These calculated values have been blurred a little, so none is exact

crystal	space group	system	method	remark	result
HfO2	Pca21	N on O's site next to Sc on Hf's site	approximate DFT-HSE06	-	transition level above valence band (+3/+2) 0.93 eV
3C-SiC	F-43m, #216	Fe diffusing interstitially, q = +2	approximate DFT-HSE06	At the highest saddle the closed shell isn't the lowest electronic state; If the spin changes on the way, to 4 unpaired electrons, the barrier in r2SCAN could be as low as 2.76 eV; If the spin changes on the way, to 4 unpaired electrons, the barrier in HSE06 could be as low as 2.55 eV; If the spin changes on the way, to 2 unpaired electrons, the barrier in r2SCAN in the smaller cell could be as low as 2.86 eV	migration barrier (in all three dimensions) 3.89 eV
wurtzite GaN	P63mc	As on N's site next to a vacancy of N	approximate DFT-HSE06	-	binding energy (positive if they attract) (between neutral defects) 0.48 eV
wurtzite AlN	-	defect pair of substitutional C on the N site and an Al monovacancy (CN–VAl)	approximate DFT-HSE06	C_N–v_Al(+3) can rearrange into a lower defect; C_N–v_Al(+3) may not be converged; C_N–v_Al(+2) can rearrange into a lower defect; C_N–v_Al(+2) may not be converged; C_N–v_Al can rearrange into a lower defect	transition level above valence band (+3/+2) 0.4 eV